Predictions of a model fitted to DFT for real and hypothetical materials (not first-principles results).

Compound & Symmetry & Case & Method & Remark & Result \\
\hline
W₂CdSr₃Ba₂O₁₂ & P2₁ & - & ML-r²SCAN & - & bulk modulus 121 GPa \\
Fe₂La₂Se₅ & Cmc2₁ & - & ML-r²SCAN & - & predicted band gap 0.4 eV \\
LuCsPo₂ & R3̄m & - & ML-r²SCAN & - & bulk modulus 27 GPa \\
Ti2Si3Sn3O16 & Cm & - & ML-r2SCANh & - & formation energy -2.6 eV/atom \\
amorphous Ga₄₃Sb₄Te₄₄Se₉ (at.%) & - & - & an ML model of a learned potential & - & density 5.1 g/cm³ \\
monolayer TiS₃/W(110) interface & - & - & ML-r2SCAN+rVV10 & - & unrelaxed work of separation 5.4 J/m² \\
film of body-centered cubic Na(110) on hexagonal InGaO₃(0001) & - & - & ML-r2SCAN+rVV10 & this method failed a lab check & work of separation 1.5 J/m² \\
PaAuWTe4 & I-4 & neutral Au vacancy, Au-rich & ML-r²SCAN & - & formation energy 0.4 eV \\